Surrogate-model predictions

tetragonal BaTe₃(101)/trigonal CaCd₂Sb₂(0001) junction by surrogate r²SCAN+rVV10 -> ideal work of separation (W_sep) 0.5 J m-2
pyrochlore Ca₂Ta₂O₇(100)/cubic CaTe(100) junction by surrogate r²SCAN+rVV10 -> ideal work of separation (W_sep) 0.8 J m-2
orthorhombic ZnGeN₂(010)/monoclinic TaON(100) junction by surrogate r²SCAN+rVV10 -> ideal work of separation (W_sep) 2.4 J m-2
hexagonal Re(0001)/cubic VH₂(111) junction by surrogate r²SCAN+rVV10 -> ideal work of separation (W_sep) 4.2 J m-2
orthorhombic LaFeO₃(110)/trigonal ZrSe₂(0001) junction by surrogate r²SCAN+rVV10 -> ideal work of separation (W_sep) 0.3 J m-2
orthorhombic CaTiO₃(010)/tetragonal ZnGa₂Te₄(100) junction by surrogate r²SCAN+rVV10 -> ideal work of separation (W_sep) 0.3 J m-2
hexagonal Ru₇B₃(112̄0)/orthorhombic AlTaO₄(010) junction by surrogate r²SCAN+rVV10 (remark: this method failed a lab check: work of separation) -> ideal work of separation (W_sep) 1.8 J m-2
Pm-3m TbMg(110) on F-43m NbRuSb(110) by surrogate r²SCAN+rVV10 (remark: this method failed a lab check: work of separation) -> ideal work of separation (W_sep) 2.6 J m-2
SnO(001) covered by Pb(111) by surrogate r²SCAN+rVV10 (remark: this method failed a lab check: a work of adhesion's change between two substrates) -> separation work 0.4 J m-2
fcc Au(110)/rhombohedral Ba₃As₂O₈(0001) junction by surrogate r²SCAN+rVV10 (remark: this method failed a lab check: work of separation) -> ideal work of separation (W_sep) 0.5 J m-2
trigonal Ta₂C(0001)/rhombohedral Ni₃S₂(101̄1) junction by surrogate r²SCAN+rVV10 -> ideal work of separation (W_sep) 3.6 J m-2
Cmcm Pd3S(001) on I-42d CuInSe2(101) by surrogate r²SCAN+rVV10 (remark: this method failed a lab check: work of separation) -> ideal work of separation (W_sep) 1.6 J m-2
hexagonal Be(101̄0)/orthorhombic CaH₂(011) junction by surrogate r²SCAN+rVV10 (remark: this method failed a lab check: work of separation) -> ideal work of separation (W_sep) 1.5 J m-2
C-type Lu₂O₃(100)/orthorhombic Si₂CN₄(100) junction by surrogate r²SCAN+rVV10 -> ideal work of separation (W_sep) 1.8 J m-2
orthorhombic Pd₂B(101)/orthorhombic Sr₂Nb₂O₇(010) junction by surrogate r²SCAN+rVV10 (remark: this method failed a lab check: work of separation) -> ideal work of separation (W_sep) 0.6 J m-2
cubic NiAl(110)/cubic LaPt₂(100) junction by surrogate r²SCAN+rVV10 -> ideal work of separation (W_sep) 2.9 J m-2